Estimates, from a fitted model

# ML-estimated Poisson's ratio; ML-estimated rigidity modulus [gigapascals]; ML-estimated melting point [K]; ML-estimated average atomic volume [Å³]
NaB$_{2}$SbO$_{6}$: 0.25, 46.9, 1400, 10.69
Na$_{3}$Ca$_{3}$In$_{2}$P$_{3}$O$_{15}$: 0.28, 45.9, 1700, 12.33
Sr4Hf2MgN6: 0.25, 58, 1800, 16.49
SrZrNi$_{2}$Rh$_{2}$: 0.31, 53, 1500, 16.96
NbVAs: 0.29, 89, 2100, 15.31
KH$_{3}$S$_{2}$O$_{6}$: 0.28, 9.2, 470, 12.73
TiGa$_{2}$O$_{5}$: 0.31, 77, 1800, 11.02
YbHo2TaO7: 0.27, 85, 2500, 12.83
TmGe2PSe8: 0.26, 14.0, 960, 26.2
Co1.09Mg1.91Al: 0.24, 48.1, 1100, 16.49
iron trihydride: 0.20, 90, 790, 5.73
Ti$_{3}$Al$_{12}$SiC$_{11}$: 0.21, 114, 2100, 11.42
LaO5: 0.33, 21.5, 970, 14.43
YTi2: 0.32, 29.6, 1600, 22.0
HfPt$_{2}$Sb$_{2}$Zn: 0.32, 48.5, 1500, 20.5
Y$_{0.96}$Gd$_{0.04}$: 0.25, 24.8, 1700, 33.1